Estimates, from a fitted model

Columns: ML-estimated phonon thermal conductivity [W/(m K)]; ML-estimated enthalpy of formation [eV/atom]; ML-estimated thermal conductivity [W/(m K)]
HoNi4Ag: 5.9 -0.29 29.5
Na2Ga0.21Si0.79Se3: 0.57 -1.05 0.69
Cu0.54Ag0.46InSe2: 1.5 -0.49 1.78
B3.25La2Ru5Si0.75 (space group Fmmm): 6.7 -0.53 7.9